ML estimates for real and hypothetical materials.

When C$_{22}$H$_{24}$N$_6$O$_{12}$Zn$_2$ (space group P$\bar{1}$) is calculated with ML-r2SCAN+rVV10, the predicted bandgap energy is 3.0 eV.

We ran ML-r2SCAN on Cu$_3$CaGe$_2$ (space group C2/m) and found that its predicted bandgap energy is 0.0 eV.

We ran ML-r2SCAN on Ir$_2$Cu$_7$Be$_7$O$_{10}$F$_{15}$ (space group P6$_3$/mmc) and found that its predicted bandgap energy is 0.1 eV.

We ran ML-r2SCAN+rVV10 on GeS (space group Pmn2$_1$) and found that its predicted bandgap energy is 1.1 eV.